Neural-network predictions (not simulated directly).

Within ML-DFT-r2SCAN, SrAgSF (P4/nmm) is found to have a DOS effective mass md* of the conduction band of 0.35 mₑ. Within ML-DFT-r2SCAN, F18 Hg1 Mg2 Ti3 (R-3) is found to have a DOS effective mass md* of the conduction band of 26.1 mₑ. Within ML-DFT-r2SCAN, B4 Ca2 O11 Y2 (P-1) is found to have a DOS effective mass md* of the conduction band of 0.93 mₑ. Within ML-DFT-r2SCAN, Mg2ZnCdCl8 (P21/c) is found to have a DOS effective mass md* of the conduction band of 0.46 mₑ.